A machine-learned model estimated all of the following values to approximate the stated functional; they are not calculations or measurements. Some random noise has been added.

The estimated r2SCAN+rVV10 result for the relaxed work of separation (cost per unit area of detaching the film, with the impurity on the more favourable face) of Bi(0001) on Fe2P-type Pd2Si(0001) with 4.2 atoms of H per square nanometre where the two meet (remark: this method has passed no lab check, and failed one on pairs that react) is 1.0 J/m².
Estimated r2SCAN+rVV10 predicts the relaxed separation work (lower of the values for leaving the impurity on the film or on the substrate) for the In(101)/ZrO2(210) (polar orthorhombic hafnia structure) junction incorporating 1.1e15 atoms/cm² of B (remark: this method failed a lab check: a work of adhesion's change between two substrates) to be 0.6 J/m².
With estimated r2SCAN+rVV10, the interfacial work of separation for an overlayer of RuAl(110) on ScB2(10-11) (aluminium diboride structure) with 2.4e14 atoms/cm² of S at the buried interface (remark: this method has passed no lab check, and failed one on pairs that react) is 1.9 J/m2.
If you need the separation energy per unit area (after relaxation, impurity kept on the side that minimizes the energy) for the interface between Cr(110) and Ta-ended tungsten carbide-type TaN(0001) containing F impurities at 8.7e14 cm⁻² (remark: this method has passed no lab check, and failed one on pairs that react), estimated r2SCAN+rVV10 gives 1.3 J/m2.
At the estimated r2SCAN level, the relaxed separation work for the Rh(111)-on-FeB-type TiSi(110) interface carrying F at an areal density of 4.5 nm^-2 (remark: not checked against measurements) is about 2.8 J/m2.
The work of separation after relaxation for the Ag(111)/C49-type TiSi2(001) junction incorporating O at a dose of 1.1e15 cm^-2 (remark: not checked against measurements), according to estimated r2SCAN, is 0.2 J/m².
The estimated r2SCAN+rVV10 functional places the relaxed adhesion energy (work per area to split the interface, minimized over which surface keeps the impurity) for the interface between W(110) and WSi2(110) (molybdenum disilicide structure) containing a sheet density of 1.2e15 Mg atoms per cm² (remark: this method has passed no lab check, and failed one on pairs that react) at about 2.86 J/m2.
Entry for the interface between Rh(111) and Si-ended X1 oxyorthosilicate-type La2SiO5(010) containing N impurities at 4.8e14 cm⁻² (remark: not checked against measurements): estimated r2SCAN impurity-modified work of separation = about 0.6 J/m².
The predicted separation energy per unit area (after relaxation, impurity kept on the side that minimizes the energy) for the interface between Ni(111) and ZrO2(001) (tetragonal zirconia structure) containing 0.20 ML of Al (remark: this method failed a lab check: a work of adhesion's change between two substrates), using estimated r2SCAN+rVV10, is 1.3 J/m2.
Evaluating the relaxed separation work (lower of the values for leaving the impurity on the film or on the substrate) for the Cu(001)/CaF2(111) (fluorite structure) interface after the addition of O at a coverage of 0.83 ML (remark: this method failed a lab check: a work of adhesion's change between two substrates) with estimated r2SCAN+rVV10 gives about 0.5 J/m².
The estimated r2SCAN data give the relaxed interfacial work of separation for the Cu(111)/Pd2Si(10-11) (Fe2P structure) boundary decorated with N at an areal density of 5.9 nm^-2 (remark: not checked against measurements) as 2.2 J/m².
What does estimated r2SCAN give for the work of separation of Cu(111)/tugarinovite-type MoO2(010) with a sheet density of 5.0e14 O atoms per cm² between film and substrate (remark: not checked against measurements)? about 0.73 J/m².
For Re(0001) on monoclinic tungsten trioxide-type WO3(010) with B at 13.5 atoms per nm² between them (remark: this method failed a lab check: a work of adhesion's change between two substrates), we find the estimated r2SCAN+rVV10 relaxed film-substrate work of separation to be 0.79 J/m2.
Based on estimated r2SCAN, the relaxed adhesion energy (work per area to split the interface, minimized over which surface keeps the impurity) for Os(0001)/B-ended ScB2(0001) (aluminium diboride structure) with 3.3e14 F atoms per square centimetre between film and substrate (remark: not checked against measurements) is estimated at 3.7 J/m2.
Evaluating the relaxed film-substrate work of separation for the Au(111)/Pt-ended delafossite-type PtCoO2(0001) stack with H at a coverage of 0.86 ML between the layers (remark: not checked against measurements) with estimated r2SCAN gives 0.22 J/m2.
Based on estimated r2SCAN+rVV10, the interfacial work of separation for a film of Ba(110) on MoC(10-10) (tungsten carbide structure) with 7.5 N atoms per square nanometre at the interface (remark: this method has passed no lab check, and failed one on pairs that react) is estimated at about 2.1 J/m2.
Turning to an overlayer of Ag(111) on rutile-type OsO2(101) with C at 1/2 monolayer coverage at the buried interface (remark: this method has passed no lab check, and failed one on pairs that react), the estimated r2SCAN+rVV10 relaxed separation work amounts to about 0.5 J/m2.
